Estimated by a model fitted to DFT

compound	symmetry	case	functional	remark	trap level Et − Ev (6−/5−) [eV]
HfO2	Pca21	As on Hf's site next to Nb on Hf's site	ML-hybrid DFT (HSE06)	shallow levels aren't counted	6